ML estimates for possibly hypothetical materials.

Formula & Space group & System & Theory & Remark & Result \\
\hline
hexagonal molybdenum phosphide (10-10)/cubic germanium (111) Schottky contact & - & - & ML-r2SCAN+rVV10 with HSE06 band edges & this method failed a lab check & electron barrier 0.62 eV \\
Ir3O8Pu & #71 & neutral O monovacancy (VO), under oxygen-rich conditions & ML-r2SCAN & - & defect formation energy 3.51 eV \\
O12PtTi5 & #22 & - & ML-r2SCAN+U and HSE06 & - & static permittivity 53.7 \\
amorphous Si–As–Te–S (10 at.% Si, 19 at.% As, 43 at.% Te and 28 at.% S) & - & - & an ML model of a learned potential & - & density 4.18 g/cm³ \\
Bi6Mn2O20Pd3Sc2 & #4 & - & ML-HSE06 & - & electronic permittivity 6.46 \\
Co3Ni13(031) surface & #38 & - & ML-r2SCAN+rVV10 & - & work function 4.96 eV \\
BiGaGeO5 & #2 & - & ML-r2SCAN+U & - & bulk modulus 95 GPa \\
GaP & #216 & interstitial P (P_{i}) & ML-DD-RSH-CAM & further charges may be stable & transition level above valence band (0/-1) 1.29 eV \\
Br3GeSr4 & #13 & - & ML-r2SCAN+rVV10 & - & estimated band gap 0.00 eV \\
Ba in Al at 650 K & - & - & ML-r2SCAN & - & free energy of segregation to grain boundaries -2.23 eV \\
MnNi4Pd & #164 & Pd_{i} migration, path: the easiest & ML-r2SCAN on a learned potential's paths & - & migration barrier 0.45 eV \\
C14H10BrNS(010) surface & #2 & - & ML-r2SCAN+rVV10 & - & ionization energy 5.15 eV \\